Surrogate-model predictions

## orthorhombic NiGe(101)/hexagonal YSi₂(10-11) stack
ML-predicted r2SCAN+rVV10 results
work of separation W_sep: 2.4 J/m²

## cubic K(111)/orthorhombic Cu₂GeTe₃(101) stack
ML-predicted r2SCAN+rVV10 results
work of separation W_sep: 1 J/m²

## tetragonal VNi₃(112)/tetragonal TaRu(110) stack
ML-predicted r2SCAN+rVV10 results
work of separation W_sep: 5.3 J/m²

## orthorhombic SrY₂O₄(001)/tetragonal MnF₂(110) stack
ML-predicted r2SCAN+rVV10 results
work of separation W_sep: 1.2 J/m²

## cubic ZrN(100)/hexagonal TiSe(10-10) stack
ML-predicted r2SCAN+rVV10 results
work of separation W_sep: 0.9 J/m²

## cubic Ca(110)/hexagonal YSi₂(10-11) stack
ML-predicted r2SCAN+rVV10 results
work of separation W_sep: 1.5 J/m²

## cubic LaRh₂(110)/cubic PtIn₂(110) stack
ML-predicted r2SCAN+rVV10 results
work of separation W_sep: 2.5 J/m²

## cubic ScNi₂(111)/cubic InAs(111)A stack
ML-predicted r2SCAN+rVV10 results
remark: this method failed a lab check: work of separation
work of separation W_sep: 2.4 J/m²

## tetragonal Ba₂PbO₄(001)/orthorhombic Ba₂ZnAs₂(010) stack
ML-predicted r2SCAN+rVV10 results
work of separation W_sep: 0.7 J/m²

## cubic CuS₂(100)/cubic PtP₂(100) stack
ML-predicted r2SCAN+rVV10 results
remark: this method failed a lab check: work of separation
work of separation W_sep: 1.3 J/m²

## orthorhombic Ni₂Si(001)/orthorhombic CaAg(111) stack
ML-predicted r2SCAN+rVV10 results
work of separation W_sep: 2.5 J/m²

## cubic Al(111)/cubic BN(111)B stack
ML-predicted r2SCAN+rVV10 results
remark: this method failed a lab check: work of separation
work of separation W_sep: 3.1 J/m²

## cubic C(100)/tetragonal AgGaS₂(101) stack
ML-predicted r2SCAN+rVV10 results
work of separation W_sep: 2.4 J/m²

## Pm-3m YB6(111) on Im-3m Fe(110)
ML-predicted r2SCAN+rVV10 results
work of separation W_sep: 3.2 J/m²

## monoclinic Cu₆Sn₅(110)/hexagonal Ti(0001) stack
ML-predicted r2SCAN+rVV10 results
work of separation W_sep: 3.3 J/m²

## P63/mmc AlTi4N3(0001) on Pnnm CuSe2(001)
ML-predicted r2SCAN+rVV10 results
work of separation W_sep: 4.2 J/m²

## hexagonal Os(0001)/cubic SmRh(100) stack
ML-predicted r2SCAN+rVV10 results
work of separation W_sep: 4.4 J/m²

## hexagonal TaB₂(10-11)/rhombohedral CuGaO₂(01-12) stack
ML-predicted r2SCAN+rVV10 results
remark: this method failed a lab check: work of separation
work of separation W_sep: 1.2 J/m²

## hexagonal Y₅Ge₃(10-10)/cubic Cs(110) stack
ML-predicted r2SCAN+rVV10 results
work of separation W_sep: 0.7 J/m²

## orthorhombic BaH₂(001)/orthorhombic Cu₂MgSiSe₄(010) stack
ML-predicted r2SCAN+rVV10 results
work of separation W_sep: 1 J/m²

## tetragonal PdHg(101)/cubic Pd₁₆S₇(110) stack
ML-predicted r2SCAN+rVV10 results
work of separation W_sep: 2.2 J/m²

## cubic NdCd(111)/cubic KBr(100) stack
ML-predicted r2SCAN+rVV10 results
remark: this method failed a lab check: work of separation
work of separation W_sep: 0.4 J/m²

## cubic ScAl₃(110)/cubic Ta₃Al₂C(110) stack
ML-predicted r2SCAN+rVV10 results
work of separation W_sep: 3.1 J/m²

## tetragonal SrGa₄(112)/cubic ZnRh₂O₄(100) stack
ML-predicted r2SCAN+rVV10 results
remark: this method failed a lab check: work of separation
work of separation W_sep: 3.3 J/m²